## Pt2Ge on Ga2AsSb(001)
ML-r2SCAN with HSE06 band edges results
remark: this method failed a lab check
ΦBn: 0.2 eV

## HfNi2Ga on AlGaN2(000-1)
ML-r2SCAN with HSE06 band edges results
remark: this method failed a lab check
ΦBn: 2.1 eV

## MoRh3 on CdS(10-10)
ML-r2SCAN with HSE06 band edges results
remark: this method failed a lab check
ΦBn: 0.2 eV

## interface between Ni2P and H-terminated diamond(100)
ML-r2SCAN with HSE06 band edges results
remark: this method failed a lab check
ΦBn: 4.9 eV

## interface between Ag3Sn and Si(100)
ML-r2SCAN with HSE06 band edges results
remark: this method failed a lab check
ΦBn: 0.6 eV

## interface between FePt3 and ZnO(000-1)
ML-r2SCAN with HSE06 band edges results
remark: this method failed a lab check
ΦBn: 0.3 eV

## interface between TiN and Si(110)
ML-r2SCAN with HSE06 band edges results
remark: this method failed a lab check
ΦBn: 0.5 eV

## interface between CaAg and AlGaN2(10-10)
ML-r2SCAN with HSE06 band edges results
remark: this method failed a lab check
ΦBn: 2.0 eV